Estimates for ideal, clean interfaces

At the ML-estimated r2SCAN+rVV10 level, ZnGeN2(010) [Pna21] deposited on MnTiO3(01-12) [R-3] shows a work of separation of 2.66 J m⁻². According to ML-estimated r2SCAN+rVV10, Ru2B3(10-12) [P63/mmc] deposited on Yb(111) [Fm-3m] has a work of separation of 3.24 J m⁻².